Properties predicted by machine learning for real and hypothetical materials (not first-principles results).

[ML-r2SCAN+U] AlO7Sr3Ti [I4mm]: permittivity at 633 nm (ε2) = 0.3
[ML-r2SCAN+rVV10] Cu3H25WC20N11O19 [P-3]: distance to the next valence band of its spin = 0.097 eV
[ML-r2SCAN meta-GGA] LaPoS [P4/nmm]: Debye temperature = 216 K
[ML-r2SCAN meta-GGA] AgP4Pt3Sc2 [P-4m2]: cohesive energy = 4.94 eV/atom
[ML-r2SCAN meta-GGA] AlGa5Mg [P4/mmm]: width of hyperbolic range = 0.000 eV
[ML-r2SCAN+rVV10] POF3 [Immm]: estimated least direct gap = 7.34 eV
[ML-PBEsol+U] AlLaS4Sr [P21/m]: strongest infrared line's intensity = 587 km/mol
[ML-r2SCAN meta-GGA] Hf2NTh [P4/mmm]: plasmonic quality −ε1/ε2 at 633 nm = 0.23
[ML-r2SCAN meta-GGA] Au2Mo2Ti [C2/m]: states at Fermi level = 0.564 per eV per atom
[ML-r2SCAN meta-GGA] melt-quenched amorphous CuFeNb (atomic ratio Cu:Fe:Nb = 54:34:12) (remark: a learned potential made the glass): mean bond length = 2.625 Å
[ML-r2SCAN meta-GGA] NaHf4Sc6U2Sb7As2 [P3m1]: magnetisation = 0.013 T
[ML-r2SCAN meta-GGA] CdF6Sr2 [Immm]: r2SCAN gap without the coupling = 5.58 eV